Estimates only: a machine-learned model predicted what each named method would give, and no value below is a calculation or measurement. Some random noise has been added.

For a single Mo interstitial with a single Ti atom replacing Ge as its nearest neighbour in germanium, ML-predicted HSE06 gives the neutral binding energy (referenced to the two isolated neutral defects, positive if pairing is favoured) as about 1.5 eV.
The total binding energy (energy released on assembling the neutral cluster from isolated neutral defects) obtained with ML-predicted HSE06 for a dopant-vacancy complex of composition N2V in Si is 4.7 eV.
For the Cu(001)-on-TaSi2(0001) (C40 structure) interface carrying 7.6 atoms/nm² of H (remark: this method has passed no lab check, and failed one on pairs that react), the relaxed adhesion energy (work per area to split the interface, minimized over which surface keeps the impurity) expected from ML-predicted r2SCAN+rVV10 is about 2.6 J/m².
Method: ML-predicted HSE06; property: total binding energy (energy released on assembling the neutral cluster from isolated neutral defects); structure: a dopant-vacancy complex of composition MgBi2V in silicon; value: 5.89 eV.
Modelling an interface holding B at 9.5 atoms per nm² between Sn(100) and MoSi-ended Mo3Si(001) (A15 structure) (remark: this method has passed no lab check, and failed one on pairs that react) with ML-predicted r2SCAN+rVV10, one finds that the work of separation is about 1.27 J/m2.
If you need the dopant segregation energy (best interface site relative to the semiconductor interior, negative if the interface is preferred) for one Al atom in an interstitial position sitting between the TaPt3 film and the Si(110) surface (remark: an idealized interface), ML-predicted r2SCAN gives -2.9 eV.
Checked the ML-predicted HSE06 defect-pair binding energy (all species neutral, positive for attraction) for the Pd-on-Al substitution paired with one vanadium atom in place of a host La atom at nearest-neighbour distance in rhombohedral LaAlO3 and got 1.45 eV.
In the case of the interface between Pd(001) and NbN(001) (rock salt structure) containing 0.62 ML of C (remark: this method has passed no lab check, and failed one on pairs that react), the work of separation from ML-predicted r2SCAN+rVV10 is 1.5 J/m².
For Sc on the Zn sublattice and a single Zn interstitial side by side in ZnTe, the defect-pair binding energy (all species neutral, positive for attraction) expected from ML-predicted HSE06 is 1.4 eV.
The entry for the Si-on-Zn substitution with vanadium occupying one Zn site as its nearest neighbour in zinc-blende ZnTe records the ML-predicted HSE06 binding energy (separated minus paired, all defects neutral) as 0.8 eV.
What does ML-predicted r2SCAN+rVV10 give for the interfacial work of separation (both surfaces relaxed, impurity retained by the one that binds it more strongly) of the AgMg(110)/Mg-ended MgB2(0001) (aluminium diboride structure) boundary decorated with a sheet density of 1.0e15 H atoms per cm² (remark: this method has passed no lab check, and failed one on pairs that react)? about 1.2 J/m².
Note that the ML-predicted HSE06 pairwise binding energy for one Mg atom in place of a host Ge atom with Au on a host lattice site as its nearest neighbour in germanium (remark: all defects neutral) is 0.78 eV.
The pairwise binding energy obtained with ML-predicted HSE06 for substitutional C on the Si site next to the B_Ge substitutional defect in SiGe, ordered as zinc blende (the real alloy is random) (remark: all defects neutral) is -0.37 eV.
In this work, the interstitial trapping energy (energy before capture minus energy after, neutral charge states throughout) for the complex formed when a single Ru interstitial joins a dopant-vacancy complex of composition Te4V in germanium at the ML-predicted HSE06 level is 1.35 eV.
The value we adopt for the ML-predicted r2SCAN+rVV10 work of separation (relaxed separated slabs minus the joined interface, per unit area, with the impurity on its preferred side) of the Nb(110)/TiN(001) (rock salt structure) stack with 0.58 ML of N between the layers (remark: this method has passed no lab check, and failed one on pairs that react) is 2.1 J/m2.
Here the pairwise binding energy for silicon containing Ru occupying one Si site and the Au interstitial as nearest neighbours (remark: all defects neutral) is given by ML-predicted HSE06 as 2.0 eV.
Turning to the nearest-neighbour pair of vanadium substituting for Al and F substituting for O in Al2O3 (R-3c), the ML-predicted HSE06 defect-pair binding energy (all species neutral, positive for attraction) amounts to about 0.5 eV.
Within ML-predicted r2SCAN+rVV10, the impurity-modified work of separation for the Mo(110)/bixbyite-type Sc2O3(110) interface with C at a coverage of 0.67 ML (remark: this method failed a lab check: a work of adhesion's change between two substrates) comes to about 1.1 J/m2.
